Machine-learning estimates, not calculations

compound & space group & case & method & remark & result \\
\hline
AlN & - & Mn_Al-Y_Al & ML-hybrid DFT (HSE06) & - & pairing energy (positive = bound) for neutral pair from neutral constituents 0.21 eV \\
monoclinic ZrO₂ & - & Si_Zr-Beᵢ & ML-hybrid DFT (HSE06) & shallow levels aren't counted & double acceptor level (2−/−) above Ev 5 eV \\
fluorite CeO₂ & - & Sc_Ce-Mnᵢ & ML-predicted hybrid DFT (HSE06) & shallow levels aren't counted & acceptor level (−/0) above Ev 3.04 eV \\
zinc-blende SiGe & F4̄3m & Mg dopant on a Ge site adjacent to vanadium in an interstitial position, alloy in an ordered configuration & estimated hybrid DFT (HSE06) & shallow levels aren't counted & acceptor level (−/0) above Ev 0.9 eV \\
ZnSe & - & Feᵢ migration, +1 charge state & ML-predicted DFT (r2SCAN) & - & migration barrier 0.32 eV \\
GaN & - & Cᵢ-Liᵢ & estimated hybrid DFT (HSE06) & - & pairing energy (positive = bound) for neutral pair from neutral constituents 1.49 eV \\
ZnGaInO₄ & P2/m & Sn_In-Mnᵢ, alloy in an ordered configuration & surrogate hybrid DFT (HSE06) & - & pairing energy (positive = bound) for neutral pair from neutral constituents -0.03 eV \\
ZnO & - & Bᵢ migration, -1 charge state & ML-predicted DFT (r2SCAN) & - & migration barrier 1.35 eV \\
zinc-blende GaAs & F-43m & I on As's site next to P on As's site & ML-hybrid DFT (HSE06) & - & pairing energy (positive = bound) for Fermi level at the valence band maximum 0 eV \\
m-HfO₂ & - & La_Hf-Re_Hf & ML-estimated hybrid DFT (HSE06) & - & pairing energy (positive = bound) for Fermi level at the host's own trapped hole's level -0.09 eV \\
ZrHfO₄ & Pc & Fe_Zr-La_Zr, alloy in an ordered configuration & ML-estimated hybrid DFT (HSE06) & - & pairing energy (positive = bound) for Fermi level in the middle of the gap 0.04 eV \\
alpha-Al2O3 & R-3c & Al on O's site next to interstitial O & ML-estimated hybrid DFT (HSE06) & - & pairing energy (positive = bound) for Al_O[4+] + Oᵢ[0] → (Al_O-Oᵢ)[4+] 3.94 eV \\